Machine-learned estimates follow: all values approximate what the named method would give, and none is a calculation or measurement. Some random noise has been added.

Within the surrogate HSE06 approximation, the binding energy for the 1NN complex of the Cu adatom with substitutional Sb on the Se site in 1L MoSe$_{2}$ (remark: all defects neutral) takes the value 1.03 eV.
Entry for Bi(0001) on RuB$_{2}$(110) (ruthenium diboride type) with an amount of S equivalent to 0.86 ML trapped beneath the film (remark: not checked against measurements): surrogate r2SCAN work of separation (relaxed separated slabs minus the joined interface, per unit area, with the impurity on its preferred side) = 0.1 J/m^2.
Within the surrogate r2SCAN approximation, the dopant segregation energy (positive if the dopant prefers the semiconductor interior to every interface site) for the ScCu/Si(001) interface with Bi substituting for Si (remark: an idealized interface) takes the value -0.6 eV.
Our surrogate r2SCAN+rVV10 estimate of the relaxed work of separation for an interface holding 7.6e14 H atoms per square centimetre between Cu(001) and TaSi$_{2}$(0001) (C40 type) (remark: this method has passed no lab check, and failed one on pairs that react) is 2.3 J/m^2.
The surrogate HSE06 prediction for the E$_b$ (positive means attraction) for neutral pair from neutral constituents of an Au interstitial defect paired with Zr on a lattice site in α-Ge is about 2.78 eV.
The binding energy (positive if they attract) (between neutral defects) that surrogate HSE06 assigns to a defect pair of a Si atom occupying a Te lattice site and a Na interstitial defect in ZnTe (zinc telluride) is 1.7 eV.
Surrogate r2SCAN predicts the interface segregation energy for the B_i defect sitting between the Cd film and the Si(110) surface (remark: an idealized interface) to be about -2.0 eV.
What does surrogate HSE06 give for the stepwise interstitial binding energy of the As2V complex in diamond cubic Si (Fd-3m) after capturing the Sc_i defect (remark: all defects neutral)? about 3.1 eV.
For reference, the surrogate HSE06 binding energy of the complex (neutral defects, > 0 is attractive) for a sulfur–zirconium defect pair (S$_\text{i}$–Zr$_\text{Ge}$) in zinc blende Si$_{0.5}$Ge$_{0.5}$ (#216, ordered alloy structure) is 2.2 eV.
